A fitted model's guesses for real and hypothetical materials (not simulated directly):

Within ML-r2SCAN meta-GGA, Ba3NTe (space group Pm-3m) is found to have a daylight through a 10 nm film of 83.6 %.
Within ML-r2SCAN meta-GGA, Mg2Zr3Cu (space group P4/nmm) is found to have a daylight through a 10 nm film of 20.0 %.
Ba10Si3Pd8 (space group C2/m) was studied in ML-r2SCAN+rVV10, where its daylight through a 10 nm film equals 38.8 %.
ScGaSb₂ (space group Pmm2) was studied in ML-r2SCAN+rVV10, where its daylight through a 10 nm film equals 21.7 %.
Cr₃Au₂In₉ (space group Immm) was studied in ML-r2SCAN meta-GGA, where its daylight through a 10 nm film equals 15.9 %.
Ba₈Mg₂₄Ag₃Sn₉ (space group P6₃/mmc) was studied in ML-r2SCAN meta-GGA, where its daylight through a 10 nm film equals 20.1 %.
Au₂InBi₂ (space group P6₃/mmc) was studied in ML-r2SCAN+rVV10, where its daylight through a 10 nm film equals 17.6 %.
Within ML-r2SCAN+rVV10, TiNbS₄ (space group P2/m) is found to have a daylight through a 10 nm film of 51.6 %.
Within ML-r2SCAN meta-GGA, Ca2FePdO (space group P4/mmm) is found to have a daylight through a 10 nm film of 34.3 %.
Within ML-r2SCAN+rVV10, La₃TiSnTe₃O₄ (space group P-6m2) is found to have a daylight through a 10 nm film of 55.4 %.
Within ML-r2SCAN meta-GGA, CrPt₂Si₄ (space group R-3m) is found to have a daylight through a 10 nm film of 30.9 %.
Pd₃AgSb₂ (space group I4/mmm) was studied in ML-r2SCAN meta-GGA, where its daylight through a 10 nm film equals 32.8 %.
Within ML-r2SCAN meta-GGA, Ni₅CuGe₃ (space group R-3m) is found to have a daylight through a 10 nm film of 35.2 %.
Within ML-r2SCAN meta-GGA, Ca₄Ir₉Ge₅ (space group I4₁md) is found to have a daylight through a 10 nm film of 25.9 %.
YAu₈Ga₂ (space group C2/m) was studied in ML-r2SCAN meta-GGA, where its daylight through a 10 nm film equals 20.8 %.
BaSr2Cd4 (space group Immm) was studied in ML-r2SCAN meta-GGA, where its daylight through a 10 nm film equals 47.0 %.
Mn2RhN (space group R-3m) was studied in ML-r2SCAN meta-GGA, where its daylight through a 10 nm film equals 24.4 %.
La₄Ga₃GePt₆ (space group P6₃/m) was studied in ML-r2SCAN meta-GGA, where its daylight through a 10 nm film equals 32.2 %.
Within ML-r2SCAN meta-GGA, YPd3Sb2 (space group C2/m) is found to have a daylight through a 10 nm film of 31.7 %.
Within ML-r2SCAN meta-GGA, Mg2MoRu5B2 (space group P4/mbm) is found to have a daylight through a 10 nm film of 16.9 %.
Within ML-r2SCAN meta-GGA, Y₃AuGa₂ (space group P4/mmm) is found to have a daylight through a 10 nm film of 21.4 %.
Within ML-r2SCAN meta-GGA, ZrTi₄Ba (space group Cmmm) is found to have a daylight through a 10 nm film of 23.1 %.
Mg₃Ni₄Ga (space group I4/mmm) was studied in ML-r2SCAN meta-GGA, where its daylight through a 10 nm film equals 39.2 %.
Within ML-r2SCAN meta-GGA, Au₂CaZn (space group P4mm) is found to have a daylight through a 10 nm film of 32.8 %.